# Machine-learning estimates for materials that may not exist (not calculations)

Compound	Space group	Case	Theory	Remark	Ionization potential (IP) [eV]
Ra2ScTaO6	Fm-3m	(100) surface, from the bulk band edges	ML-r2SCAN meta-GGA	-	4.37
SrTa2F12	P-1	(1-21)-oriented surface, from the bulk band edges	ML-HSE06 hybrid DFT	-	11.71
CuZr(AsS4)2	C2/m	(100)-oriented surface, from the bulk band edges	ML-r2SCAN meta-GGA	-	6.17
AmAu2(SO4)4	C2/m	(100)-oriented surface, from the bulk band edges	ML-HSE06 hybrid DFT	-	8.77
ordered Hf0.25Ti0.75O2	P-4m2	(001)-oriented surface, from the bulk band edges	ML-HSE06 hybrid DFT	-	8.52
BaNd2PtO5	P4/mbm	(100)-oriented surface, from the bulk band edges	ML-r2SCAN meta-GGA	4f levels left out	2.48
CsGdBeS3	Cmcm	(150)-oriented surface, from the bulk band edges	ML-HSE06 hybrid DFT	-	5.70
Ge3H6S7NaO2	C2/c	(11-1)-oriented surface, from the bulk band edges	ML-HSE06 hybrid DFT	-	6.54
ordered In0.75Al0.25Sb	I-42m	(001)-oriented surface, from the bulk band edges	ML-r2SCAN+rVV10	-	4.58
Rb2CrO4	Pnma	(100)-oriented surface, from the bulk band edges	ML-r2SCAN meta-GGA	-	6.04
InDyAs2	I-42d	(110)-oriented surface, from the bulk band edges	ML-r2SCAN+rVV10	4f levels left out	4.71
MnTlTeAuO6	R-3	(3-2-12)-oriented surface, from the bulk band edges	ML-r2SCAN+U	-	5.95
Ba12Mg3Cu6As2N10	P21	(10-2) surface, from the bulk band edges	ML-r2SCAN meta-GGA	-	2.06
Ba2ZnSe3	Pnma	(013) surface, from the bulk band edges	ML-r2SCAN+rVV10	-	4.52
KAg3Te2	P-1	(-111) surface, from the bulk band edges	ML-HSE06 hybrid DFT	-	4.59
GaV3O9	C2/c	(100) surface, from the bulk band edges	ML-r2SCAN meta-GGA	-	8.73